Task: estimate the ML-r2SCAN result for amorphous SiO2/HfO2 with an oxide layer of 50% Cs and 50% Sc, at 3.6×10¹⁴ cations/cm² (remark: a learned potential made the glass; this method failed a lab check; the HfO2 is largely crystalline).
Answer: threshold shift -1.089 V

Task: estimate the ML-r2SCAN result for amorphous SiO$_2$/HfO$_2$ with a mixed-oxide dipole layer (75% Be, 25% Ba) (remark: a learned potential made the glass; this method failed a lab check; the HfO2 is largely crystalline).
Answer: threshold shift -0.417 V

Q: What does ML-r2SCAN give for amorphous SiO$_2$/HfO$_2$ with a mixed-oxide dipole layer (75% Tm, 25% Na) (remark: a learned potential made the glass; this method failed a lab check; the HfO2 is largely crystalline)?
A: The threshold shift is -0.711 V.

Q: What does ML-r2SCAN give for amorphous SiO$_2$/HfO$_2$ with a mixed-oxide dipole layer (75% Li, 25% Ca) (remark: a learned potential made the glass; this method failed a lab check; the HfO2 is largely crystalline)?
A: The threshold shift is -0.852 V.

Q: What does ML-r2SCAN give for amorphous SiO2/HfO2 with an oxide layer of 50% Ba and 50% Mo (remark: a learned potential made the glass; this method failed a lab check; the HfO2 is largely crystalline)?
A: The threshold shift is -0.851 V.

Task: estimate the ML-r2SCAN result for amorphous SiO$_2$/HfO$_2$ with a mixed-oxide dipole layer (50% Gd, 50% V) (remark: a learned potential made the glass; this method failed a lab check; the HfO2 is largely crystalline).
Answer: threshold shift -0.259 V

Task: estimate the ML-r2SCAN result for amorphous SiO$_2$/HfO$_2$ with a mixed-oxide dipole layer (50% Ce, 50% Sc) (remark: a learned potential made the glass; this method failed a lab check; the HfO2 is largely crystalline).
Answer: threshold shift -0.382 V

Task: estimate the ML-r2SCAN result for amorphous SiO$_2$/HfO$_2$ with a mixed-oxide dipole layer (75% Y, 25% Eu) (remark: a learned potential made the glass; this method failed a lab check; the HfO2 is largely crystalline).
Answer: threshold shift -0.406 V